Machine-learning estimates, not calculations

ML-predicted r2SCAN+rVV10 gives Cmcm CrB(010) on I4/mmm TiGa3(112) an ideal work of separation of 4 J m⁻².

ML-predicted r2SCAN+rVV10 predicts that ZnGeP2(100) (I-42d) deposited on BaO2(001) (I4/mmm) has an ideal work of separation of 1.1 J m⁻².

ML-predicted r2SCAN+rVV10 gives MoGe2(001) (Pnma) deposited on ZrSe2(0001) (P-3m1) (remark: this method failed a lab check: work of separation) an ideal work of separation of 0.9 J m⁻².

ML-predicted r2SCAN+rVV10 predicts that Pt(111) (Fm-3m) deposited on ZnO2H2(001) (P2_12_12_1) (remark: this method failed a lab check: work of separation) has an ideal work of separation of 1.4 J m⁻².

ML-predicted r2SCAN+rVV10 predicts that I4/mcm Ta2Ni(211) on R-3m PtTe(0001) has an ideal work of separation of 2.3 J m⁻².

ML-predicted r2SCAN+rVV10 gives Fm-3m Au(110) on Cmcm ZrSi2(021) an ideal work of separation of 2.6 J m⁻².

ML-predicted r2SCAN+rVV10 predicts that Im-3m Na(111) on R-3m Pt3Te4(0001) has an ideal work of separation of 0.9 J m⁻².

ML-predicted r2SCAN+rVV10 gives P63/mmc Ti2GaC(0001) on Fm-3m BaF2(111) (remark: this method failed a lab check: work of separation) an ideal work of separation of 1 J m⁻².